| Crystal | Method | Remark | Electron barrier [eV] |
|---|---|---|---|
| Pt₃Pb–InGaP₂(001) interface | ML-r²SCAN with HSE06 band edges | this method failed a lab check | 0.9 |
| Ni₃Sb–c-BN(001) interface | ML-r²SCAN with HSE06 band edges | this method failed a lab check | 3.5 |
| PtZn–CdTe(110) interface | ML-r²SCAN with HSE06 band edges | this method failed a lab check | 0.2 |
| ScIn₃–α-Ga₂O₃(0001) interface | ML-r²SCAN with HSE06 band edges | this method failed a lab check | 0.2 |
| ZrIr₂–3C-SiC(110) interface | ML-r²SCAN with HSE06 band edges | this method failed a lab check | 0.7 |
| PdSb2 on ZnO(000-1) | ML-r²SCAN with HSE06 band edges | this method failed a lab check | 0.8 |
| Pd2Ga on 4H-SiC(0001) | ML-r²SCAN with HSE06 band edges | this method failed a lab check | 1.5 |
| YGa₆–Si(110) interface, with F segregation | ML-r²SCAN with HSE06 band edges | this method failed a lab check | 0.5 |
| α-FeSi2 on AlP(110) | ML-r²SCAN with HSE06 band edges | this method failed a lab check | 0.7 |
| Cu₂Sb–6H-SiC(0001) interface | ML-r²SCAN with HSE06 band edges | this method failed a lab check | 1.0 |
| Pt3Si on CdSe(0001) | ML-r²SCAN with HSE06 band edges | this method failed a lab check | 0.1 |
| PtGa2 on β-Ga2O3(001) | ML-r²SCAN with HSE06 band edges | this method failed a lab check | 1.0 |
| YIn₃–diamond(111) interface | ML-r²SCAN with HSE06 band edges | this method failed a lab check | 4.1 |
| CaAg–BAs(001) interface | ML-r²SCAN with HSE06 band edges | this method failed a lab check | 1.2 |
| VP on AlGaN2(10-10) | ML-r²SCAN with HSE06 band edges | this method failed a lab check | 1.7 |
| TiAl–Si(110) interface, with Sn segregation | ML-r²SCAN with HSE06 band edges | this method failed a lab check | 0.3 |
| PtSn₄–Si(001) interface, with Ga segregation | ML-r²SCAN with HSE06 band edges | this method failed a lab check | 0.6 |
| LaSn₃–AlN(101̄0) interface | ML-r²SCAN with HSE06 band edges | this method failed a lab check | 2.5 |
| Ta₂Co–Si(111) interface | ML-r²SCAN with HSE06 band edges | this method failed a lab check | 0.5 |
| LaB₆–Ga₂AsP(001) interface | ML-r²SCAN with HSE06 band edges | this method failed a lab check | 0.9 |
| ErPt₂–F-terminated diamond(001) interface | ML-r²SCAN with HSE06 band edges | this method failed a lab check; 4f levels left out | 0.6 |
| V₃Ir–4H-SiC(0001) interface | ML-r²SCAN with HSE06 band edges | this method failed a lab check | 1.1 |
| ErSb–AlN(0001) interface | ML-r²SCAN with HSE06 band edges | this method failed a lab check; 4f levels left out | 2.4 |
| ErAu₂–Si(110) interface, with Te segregation | ML-r²SCAN with HSE06 band edges | this method failed a lab check; 4f levels left out | 0.4 |